Machine-learning estimates (not simulated directly)

a-SiO2/a-HfO2 heterostructure with a ternary oxide interlayer of 50 cation% In and 50 cation% W at a cation sheet density of 3.6×10¹⁴ cm⁻²
functional: ML-r2SCAN
remark: a learned potential made the glass; this method failed a lab check; the HfO2 is largely crystalline
threshold shift: -0.205 V

Sm2Fr2Ta intermetallic (C2/c)
functional: ML-r2SCAN
plasma frequency: 1.78 eV

TiC(100) contact to GaTe monolayer
functional: ML-r²SCAN+rVV10 with HSE06 band edges
remark: this method failed a lab check
electron barrier: 0.91 eV

Sc4Rh3Bi (P4/mmm), (113) surface
functional: ML-RPBE
adsorption energy of NH by RPBE: -0.90 eV

amorphous Y73La19Al8 oxide
functional: ML-r²SCAN+rVV10
remark: a learned potential made the glass
Young's modulus: 103 GPa

KAgPSe3 (C2/m)
functional: ML-r²SCAN+rVV10
electron effective mass: 0.36 electron masses

CaPbS2 (P6422)
functional: ML-r2SCAN
electron effective mass: 0.39 electron masses

VNi2Mo3 intermetallic (C2/c)
functional: ML-r2SCAN
shear modulus: 97 GPa

ZrMn3Ge2 (zirconium manganese germanide) (P21/m), (103)-oriented surface
functional: ML-r2SCAN
surface energy: 1.38 J/m²

C8Ag6ClIN2O3 (P-1)
functional: ML-r²SCAN+rVV10
estimated band gap: 1.32 eV

HgGa2Al2 (R-3m)
functional: ML-r²SCAN+rVV10
formation energy: 0.09 eV per atom

amorphous Si0.52Al0.33Ta0.15Ox
functional: an ML model of a learned potential
density: 3.13 g/cm³